Machine-learning estimates, not calculations

Calculations on the 1NN complex of a single N atom replacing O with Fe on the Zr sublattice in monoclinic ZrO2 in P21/c with surrogate HSE06 (remark: shallow levels aren't counted) yield a transition level above valence band (+1/-2) of 2.31 eV.
Calculations on Ga occupying one Si site as a nearest neighbour of O at a site normally held by C in 3C-SiC in F-43m with surrogate HSE06 yield a charge-conserving binding energy for Ga_Si(-1) + O_C(+2) → Ga_Si–O_C(+1) of 1.81 eV.
With estimated HSE06, we obtain for a complex of the Te_O substitutional defect and a single P atom replacing Zr at nearest-neighbour separation in Hf0.5Zr0.5O2 in hafnia's polar orthorhombic form, with Hf and Zr in alternate (001) planes a binding energy for P_Zr(+1) + Te_O(+6) → P_Zr–Te_O(+7) of 1.28 eV.
With surrogate HSE06, we obtain for the Cr interstitial and the Cr_i defect on neighbouring sites in m-HfO2 a binding energy (attraction positive) for Cr_i(+1) + Cr_i(+2) → Cr_i–Cr_i(+3) of 0.11 eV.
Calculations on Na substituting for Zn with Na at a site normally held by Zn as its nearest neighbour in zinc-blende ZnS in F-43m with estimated HSE06 (remark: shallow levels aren't counted) yield a ε(-1/-2) above the valence band maximum of 0.46 eV.
With surrogate HSE06, we obtain for the nearest-neighbour configuration of a single Ca atom replacing Al and O substituting for Al in α-Al2O3 (remark: shallow levels aren't counted) a position of the +2/+1 level above the VBM of 0.88 eV.
With ML-HSE06, we obtain for the W_B-V_N complex in bulk hexagonal BN a binding energy (positive if they attract) (W_B(+1) + v_N(0) → W_B–v_N(+1)) of 4.21 eV.
Calculations on a vacancy on the O sublattice and Sc at a site normally held by Si on neighbouring sites in low quartz (SiO2) with ML-estimated HSE06 yield a binding energy (positive if they attract) (Sc_Si(-1) + v_O(0) → Sc_Si–v_O(-1)) of 0.4 eV.
Calculations on a complex of a Bi_Si substitution and a Fe_i interstitial in diamond cubic Si with surrogate HSE06 yield a defect-pair binding energy for Bi_Si(+1) + Fe_i(0) → Bi_Si–Fe_i(+1) of 0.03 eV.
Calculations on a single Nb atom replacing Mo and the S vacancy side by side in bulk 2H-MoS2 with estimated HSE06 (remark: shallow levels aren't counted) yield a E(-1/-2) − E_VBM of 1.34 eV.
With ML-estimated HSE06, we obtain for Hf on the Si site paired with a Na_Si substitution in β-Si3N4 a complex binding energy, Hf_Si(0) + Na_Si(-3) → Hf_Si–Na_Si(-3) of 0.34 eV.
Calculations on Se on O's site next to interstitial N in beta-Ga2O3 in C2/m with ML-HSE06 yield a binding energy for Se_O(0) + N_i(0) → Se_O–N_i(0) of -0.17 eV.